Machine-learning estimates (not calculations):

[ML-DFT-r2SCAN] tetragonal SrLa2In2 (I4/mmm, no. 139): Fermi-level density of states = 0.7 per eV per atom
[ML-DFT-r2SCAN] orthorhombic ordered Ti0.125Zr0.875O2 (001) (Immm, no. 71): mean tensile surface stress (τ11 + τ22)/2 = 2.0 N/m
[ML-r2SCAN+U] Lu4V3MoO14 (P-1): relative change in magnetic moment per unit volumetric strain, (dM/M)/(dV/V) = 0.2
[ML-DFT-r2SCAN] orthorhombic Ca6MgAg3Pd10Au4 (Amm2, no. 38): vibrational Helmholtz energy A_vib at 200 K = -9 meV per atom